These calculated values have been blurred a little, so none is exact.

For the work per unit area to separate the interface without relaxation of AlW on a-Al₂O₃ (remark: a learned potential made the glass), approximate r2SCAN yields about 2.17 J m⁻².
Method: approximate r2SCAN+rVV10 with HSE06 band edges; property: n-SBH; structure: P4/nmm CuMnAs(001) on P-1 Nb2Se9(001) (remark: this method failed a lab check: a barrier's change between two metals on one substrate); value: 0.3 eV.
With approximate r2SCAN (VASP, relaxed, force limit: 0.01), the change in n-type Schottky barrier height for a-Ti₀.₆₂Si₀.₃₈/Si (contact sample 2, dopant: Sb_Si, plane 3, site 2, NN: 4 Si) is about -0.2 eV.
Within the approximate dielectric-dependent hybrid + SOC approximation, the conduction band offset ΔE_c (positive if lower in La₀.₅Bi₀.₅InO₃) for the La₀.₅Bi₀.₅InO₃/Y₀.₅Bi₀.₅Sc₀.₅In₀.₅O₃ interface (substrate: La₀.₅Bi₀.₅InO₃(001)) (remark: this method failed a lab check: barrier for electrons) takes the value 0.3 eV.
The table lists the approximate r2SCAN E_b (solute–vacancy, positive = attractive) for migration of the Ag_{Ru}–V_{Ru} pair in hcp ruthenium metal (P6₃/mmc) as about 0.4 eV.
Applied to substitutional S on Si site 3 (1 Ge and 3 Si neighbours) in plane 5 of the a-Ti₀.₅₀(Si,Ge)0.50/Si₀.₅Ge₀.₅ contact (wide sample 3), approximate HSE06 (VASP, unrelaxed) gives the impurity segregation energy from the bulk as about -0.72 eV.
Modelling a Σ13(510) GB in Cu with C_i (site 1) + O_Cu (roomy site) + vacancy (tight site) with approximate r2SCAN (VASP, on a learned potential's structure, cutoff ev: 450, grain ang: 13, mesh ang: 32, relaxed ang: 9), one finds that the per-defect segregation energy is -1.2 eV.
The table lists the approximate HSE06 E_seg (from bulk Ge) for C incorporated on Ge or Si sites at the boundary between the Ge layer and the underlying Si(110) (1.59×10¹⁴ atoms/cm²) as about -0.33 eV.
